Estimated by a model fitted to DFT

* Si-I, complex of a Pt_Si substitution and a Si interstitial: estimated HSE06 (remark: shallow levels aren't counted) energy of the +1/0 transition above the valence band top 0.42 eV
* 2H-MoS2 (P63/mmc), nearest-neighbour pair of the Mo vacancy and one Nb atom in place of a host Mo atom: ML-predicted HSE06 energy gain upon Nb_Mo(-1) + v_Mo(0) + h⁺ → Nb_Mo–v_Mo(0) 0.34 eV